These calculated values have been blurred a little, so none is exact.

Entry for a P3₁21 gallium arsenate (0001)/P6₃/mmc tungsten disulfide (0001) heterostructure: approximate r2SCAN+rVV10 with HSE06 band edges conduction band offset Ec(GaAsO₄) − Ec(WS₂) = 1.00 eV.
Approximate r2SCAN+rVV10 with HSE06 band edges | a R-3 nickel titanate (0001)/P-42₁m barium triselenide (100) heterostructure | conduction band offset Ec(NiTiO₃) − Ec(BaSe₃) | 2.6 eV
The conduction band offset Ec(KLaTe₂) − Ec(LaP) that approximate r2SCAN+rVV10 with HSE06 band edges assigns to R-3m KLaTe2(10-14) on Fm-3m LaP(100) is about 0.8 eV.
Note that the approximate r2SCAN+rVV10 with HSE06 band edges conduction band offset Ec(Cs₂P₃) − Ec(BaAl₂O₄) for a Fmmm Cs₂P₃(111)/P6₃22 barium aluminate (0001) heterostructure is -0.38 eV.
In this work, the conduction band offset Ec(V₂O₅) − Ec(GeSb₂Te₄) for P21/m V2O5(001) on R-3m GeSb2Te4(0001) at the approximate r2SCAN+rVV10 with HSE06 band edges level is 0.70 eV.
System: an I-4 Cu₂ZnGeTe₄(001)/F-43m aluminum phosphide (100) heterostructure; functional: approximate r2SCAN+rVV10 with HSE06 band edges; conduction band offset Ec(Cu₂ZnGeTe₄) − Ec(AlP): -1.00 eV.
